Approximate values from a learned model for materials that may not exist (not simulated directly)

With ML-DFT (r2SCAN), we obtain for Ti<sub>4</sub>Ni<sub>3</sub>Rh (01-12) in R-3m, rhombohedral an adsorption energy of CH3 by r2SCAN of -0.20 eV.
With ML-r2SCAN+rVV10, we obtain for Pb<sub>3</sub>O<sub>4</sub>(110) covered by Cu<sub>6</sub>Sn<sub>5</sub>(001) (remark: this method failed a lab check) a work of separation of 0.94 J/m².
With ML-DFT (r2SCAN), we obtain for Dy<sub>3</sub>PbC in Pm-3m, cubic a shear modulus of 67 GPa.
Calculations on Ac<sub>2</sub>TiN<sub>3</sub>H in Immm, orthorhombic with ML-HSE06, on the structure from r2SCAN yield an electronic permittivity in HSE06 of 9.1.
With ML-r2SCAN+rVV10, we obtain for the MoTe<sub>2</sub> monolayer/Ga(010) interface a unrelaxed work of separation of 0.64 J/m².
Calculations on Ni<sub>6</sub>GaGe in P4/mmm, tetragonal with ML-hybrid DFT (HSE06) yield a predicted band gap of 0.00 eV.
With ML-DFT (r2SCAN), we obtain for NbWPd<sub>6</sub> in Pmm2, orthorhombic a predicted band gap of 0.00 eV.
Calculations on Sr<sub>2</sub>AlUO<sub>6</sub> in Fm-3m, cubic with ML-r2SCAN+U yield a mean electron mass of 3.9 electron masses.
With ML-r2SCAN+D4, we obtain for PuBr2I2 in P1 a predicted band gap of 0.57 eV.
With ML-HSEsol, we obtain for YEuSc<sub>2</sub>(BO<sub>3</sub>)<sub>4</sub> in P1, triclinic a predicted band gap of 3.07 eV.
With ML-r2SCAN+rVV10, we obtain for bilayer NiTe (remark: this method failed a lab check) a work of separation of 0.607 J/m².
With ML-DFT (r2SCAN), we obtain for a dilute Cu dopant in rhodium (Rh) in Fm-3m, cubic a heat of solution from its element of 0.30 eV.